Surrogate-model predictions (not first-principles results).

When a (102) slab of tetragonal CuNp2Nb2Ga6 (space group No. 123) is calculated with ML-RPBE, the E_ads of CH3 (RPBE) is 0.42 eV.
When a (110) slab of cubic NiGa (space group No. 221) is calculated with ML-RPBE, the hydrogen adsorption energy calculated with the RPBE functional is -0.01 eV.
We ran ML-RPBE on a (01-15) slab of rhombohedral AlMoO3 (space group No. 161) and found that its hydrogen adsorption energy calculated with the RPBE functional is -0.59 eV.
When the (001) surface of Hf5B2 (space group Amm2) is calculated with ML-RPBE, the nitrogen adsorption energy calculated with the RPBE functional is -3.09 eV.
We ran an ML model of the study of adsorption in HSE06+D4 (starting from r2SCAN+D4's structures) on a (0001) slab of hexagonal Sn2Zn (space group No. 194) and found that its CO adsorption energy (HSE06+D4) is -0.09 eV.
When the (001) surface of GdZn2 (space group Imma) is calculated with an ML model of the study of adsorption in HSE06+D4 (starting from r2SCAN+rVV10's structures), the COOH adsorption energy (HSE06+D4) is -2.23 eV.
When a (201) slab of monoclinic C8H24N7Ta (space group No. 12) is calculated with an ML model of the study of adsorption in HSE06 (starting from r2SCAN+rVV10's structures), the E_ad of S using HSE06 is 0.35 eV.
We ran an ML model of the study of adsorption in HSE06 (starting from r2SCAN's structures) on a (11-20) slab of rhombohedral HgGaPTe (space group No. 160) and found that its E_ads of OH (HSE06) is 0.12 eV.
We ran ML-RPBE on a (211) slab of tetragonal Sc3Ge2 (space group No. 127) and found that its nitrogen adsorption energy calculated with the RPBE functional is -2.45 eV.
When a (110) slab of tetragonal BaCa2Zn4In3B3S16 (space group No. 119) is calculated with an ML model of the study of adsorption in HSE06 (starting from r2SCAN+rVV10's structures), the E_ad of H using HSE06 is 0.10 eV.
When a (11-1) slab of monoclinic B4Ga2O9 (space group No. 14) is calculated with an ML model of the study of adsorption in HSE06+D4 (starting from r2SCAN's structures), the HSE06-D4 E_ad of F is 1.42 eV.
We ran an ML model of the study of adsorption in HSE06+D4 (starting from r2SCAN's structures) on a (100) slab of tetragonal Ag2BeSnTe4 (space group No. 82) and found that its CO adsorption energy (HSE06+D4) is -0.68 eV.
We ran ML-RPBE on a (0001) slab of rhombohedral Y2MgSe4 (space group No. 166) and found that its hydrogen adsorption energy calculated with the RPBE functional is 1.77 eV.
When the (103) surface of BaCu2As2 (space group I4/mmm) is calculated with ML-r2SCAN meta-GGA, the r2SCAN-calculated chlorine adsorption energy ΔE_Cl is -1.53 eV.
When a (01-11) slab of trigonal Pt2In3 (space group No. 164) is calculated with ML-RPBE, the E_ads of HCOO (RPBE) is -0.86 eV.
We ran ML-r2SCAN meta-GGA on the (10-10) surface of YNiZn (space group P-62m) and found that its r2SCAN-calculated sulfur adsorption energy ΔE_S is -3.23 eV.
When a (010) slab of orthorhombic Ga9Ge2BiAs6 (space group No. 44) is calculated with an ML model of the study of adsorption in HSE06 (starting from r2SCAN's structures), the E_ad of N using HSE06 is 1.30 eV.
When a (110) slab of cubic TlGe3C (space group No. 221) is calculated with an ML model of the study of adsorption in HSE06 (starting from r2SCAN+rVV10's structures), the E_ad of S using HSE06 is -0.67 eV.
We ran ML-RPBE on a (0001) slab of hexagonal Cd2MgN3 (space group No. 194) and found that its hydrogen adsorption energy calculated with the RPBE functional is -0.66 eV.
When a (110) slab of cubic Ta3Ga2Pt (space group No. 213) is calculated with ML-RPBE, the oxygen adsorption energy calculated with the RPBE functional is -2.24 eV.
We ran ML-RPBE on a (101) slab of orthorhombic DyPdSn (space group No. 62) and found that its hydrogen adsorption energy calculated with the RPBE functional is -0.37 eV.
We ran ML-RPBE on a (120) slab of orthorhombic CuCo2PdTe6 (space group No. 29) and found that its E_ads of CO (RPBE) is -0.78 eV.
We ran ML-RPBE on the (0001) surface of BaSrCa2In2 (space group P-3m1) and found that its E_ads of CH3 (RPBE) is 0.55 eV.
We ran ML-r2SCAN meta-GGA on a (100) slab of tetragonal Ta3Bi2 (space group No. 127) and found that its r2SCAN-calculated oxygen adsorption energy ΔE_O is -1.36 eV.
We ran an ML model of the study of adsorption in HSE06+D4 (starting from r2SCAN's structures) on a (201) slab of orthorhombic LiTi3N4 (space group No. 65) and found that its HSE06-D4 E_ad of H is -0.30 eV.
We ran ML-RPBE on the (221) surface of SmIr3 (space group Pm-3m) and found that its E_ads of OH (RPBE) is -0.66 eV.
When a (001) slab of tetragonal Y4MgRu3 (space group No. 123) is calculated with ML-r2SCAN meta-GGA, the r2SCAN-calculated fluorine adsorption energy ΔE_F is -2.77 eV.
When a (10-10) slab of hexagonal CaFe3Cu2 (space group No. 191) is calculated with ML-RPBE, the hydrogen adsorption energy calculated with the RPBE functional is -0.60 eV.
We ran ML-RPBE on a (0001) slab of hexagonal AsPd2Sb2 (space group No. 194) and found that its hydrogen adsorption energy calculated with the RPBE functional is 0.41 eV.
We ran ML-r2SCAN meta-GGA on a (100) slab of monoclinic FeNi8 (space group No. 12) and found that its r2SCAN-calculated oxygen adsorption energy ΔE_O is -0.27 eV.
When a (310) slab of orthorhombic TmSeNbS6 (space group No. 33) is calculated with an ML model of the study of adsorption in HSE06+D4 (starting from r2SCAN's structures), the OH adsorption energy (HSE06+D4) is 0.30 eV.
We ran ML-r2SCAN meta-GGA on the (10-1) surface of Y4RuIn2 (space group C2/m) and found that its r2SCAN-calculated fluorine adsorption energy ΔE_F is -3.05 eV.